Estimates, from a fitted model

# ML-estimated lattice parameter a [Å]; ML-estimated thermal conductivity [W/(m K)]; ML-estimated temperature of fusion [K]
La3S(BrO2)3 (space group P63/m) 9.09 1.60 1500
Fe0.62Mn2.38Sn0.75Sb0.25 (space group P63/mmc) 5.522 4.48 1300
DyZnPt (space group P-62m) 7.08 20.3 1600
Rb0.15K0.85EuW2Se9 (space group P3121) 9.81 0.94 1000
Cr3Co3Ni3Mo (space group Fm-3m) 4.444 18.8 1500
SrPPt2.32Pd0.68 (space group P4/nmm) 5.482 13.8 1600
Cu10Ge3 (space group P63/m) 6.54 62 1100
Li2AgPd (space group F-43m) 5.413 142 950
Er2.9Sb0.1I8 (space group R-3m) 8.26 0.76 1100
La4Zn9Te (space group I4/mcm) 7.89 7.8 1300
SrTaSe2 (space group P-6m2) 4.137 2.78 1900
Sr3LaRhO6 (space group R-3c) 9.31 1.48 2100
Zn0.98Lu0.02Se (space group P63mc) 4.093 7.5 1700
GeBrN (space group R-3m) 4.357 8.2 860
Gd2Au17 (space group R-3m) 8.51 40.2 1400
ScSeCl (space group P63mc) 3.901 4.45 1400